Estimates from a network trained on simulations for possibly hypothetical materials.

Compound, Symmetry, Method, E_vac − EF [eV]
(10-17)-oriented Dy2MoSc3 surface, "R-3m, no. 166", ML-DFT-PBEsol, 3.10
(21-31)-oriented Mn2V10Tc3Os5 surface, "R3m, no. 160", ML-DFT-r2SCAN, 4.19